Crystal & Symmetry & System & Theory & Remark & Result \\
\hline
Ta4O5(001) & I4_1/amd & - & ML-r2SCAN & - & surface energy 1.50 J/m2 \\
CdAl4Sb4S & Cm & - & ML-HSE06 & - & predicted band gap 1.61 eV \\
La2Sc2O5 & Pnma & - & ML-r2SCAN & - & energy of formation -3.49 eV/atom \\
amorphous (Ga2O3)0.342(ZnO)0.416(SnO2)0.242 & - & - & ML-r2SCAN & a learned potential made the glass & static dielectric constant 12.8 \\
K2MnSe2 & Ibam & - & ML-r2SCAN+rVV10 & - & energy of formation -1.28 eV/atom \\
sulfuric anhydride(010) & Pc & from the bulk band edges & ML-r2SCAN+rVV10 & - & ionization energy 10.00 eV \\
1L SnS2 supported on Pt(100) & - & - & ML-r2SCAN+rVV10 with HSE06 band edges & this method failed a lab check & electron barrier 0.40 eV \\
Zn3BeSe4 & P-43m & Hg interstitial, optimal growth conditions for forming the defect & ML-r2SCAN with HSE06 band edges & further charges may be stable & formation energy with Fermi level in mid gap 3.05 eV \\
BONH2(010) & Pna2_1 & from the bulk band edges & ML-r2SCAN+U & - & ionization energy 5.87 eV \\
amorphous (ZnO)0.591(GeO2)0.249(WO3)0.124(In2O3)0.036 & - & - & ML-r2SCAN+rVV10 & a learned potential made the glass & formation energy -1.77 eV/atom \\
Ca2BeMoN4 & Pmn21 & - & ML-r2SCAN & - & static permittivity 12.6 \\
KLiMo3O10 & Pnma & Li_i migration, ion charge: 1, path: the easiest & ML-r2SCAN on a learned potential's paths & - & migration barrier 0.51 eV \\
zinc indium telluride & I-42m & temperature: 300 & ML-r2SCAN+rVV10 & - & mean lattice thermal conductivity with one isotope of each element at 300 K by the Boltzmann equation in r2SCAN 4.3 W/(m K) \\
LiCa2NH2(011) & Pnma & from the bulk band edges & ML-HSE06 & - & ionization energy 3.51 eV \\
MnAl3 & I4/mmm & (001) surface & ML-r2SCAN & - & work function 4.21 eV \\
amorphous In17As17Sb28Se38 (at.%) & - & - & ML-r2SCAN+rVV10 & a learned potential made the glass & Young's modulus 30.3 GPa \\
Cs2CdGeTe4 & Fddd & - & ML-r2SCAN and r2SCAN+rVV10 & - & static permittivity 8.8 \\
NaTmP4O12 & C2/c & - & ML-r2SCAN & - & hole mass 13.1 m_e \\
amorphous (TiO2)0.74(HfO2)0.26 & - & - & ML-r2SCAN & a learned potential made the glass & static dielectric constant 27.3 \\
yttrium chromate(V) & I4_122 & - & ML-r2SCAN+U and HSE06 & - & static permittivity 13.4 \\
Er2U2Fe19C6 & R-3m & - & ML-r2SCAN & - & energy of formation -0.05 eV/atom \\
amorphous (SiO2)0.721(Al2O3)0.093(CaO)0.186 & - & - & ML-r2SCAN+rVV10 & a learned potential made the glass & density 2.51 g/cm³ \\
Li4AlCr3O8 & P2/m & - & ML-r2SCAN+U & - & mean electron mass 6.0 m_e \\
Ca2CuC2O7 & P-42_1m & neutral O vacancy, in the oxygen-rich limit & ML-r2SCAN & - & defect formation energy 3.21 eV \\
BL Ta4Co2IO12 & - & - & ML-r2SCAN+rVV10 & this method failed a lab check & work of separation 0.387 J/m² \\
In0.125Ga0.875As0.1875Sb0.8125/InSb heterojunction, strained to InP (001) & - & - & ML-HSE06 + SOC & this method failed a lab check & electron barrier from the first layer into the second -0.23 eV \\
amorphous Sb50Al22In19Si9 oxide & - & - & ML-r2SCAN & a learned potential made the glass & static dielectric constant 12.4 \\
La2ReSi2S9O2 & P2_1/c & - & ML-r2SCAN+rVV10 & - & predicted band gap 1.29 eV \\
NaInS2(10-14) covered by rhombohedral LaAlO3(11-20) & - & - & ML-r2SCAN+rVV10 & this method failed a lab check & work of separation 0.73 J/m² \\
Ni3Al2 & P63/mmc & - & ML-r2SCAN & - & plasma frequency 4.05 eV \\
Al(001)/pseudobrookite-structured Ta3N5(011) interface & - & - & ML-r2SCAN+rVV10 with HSE06 band edges & - & electron barrier 0.06 eV \\
amorphous W74Zr7Si6B13 (at.%) & - & - & ML-r2SCAN & a learned potential made the glass; the modulus is about 15% above a fully relaxed glass's & Young's modulus 226 GPa \\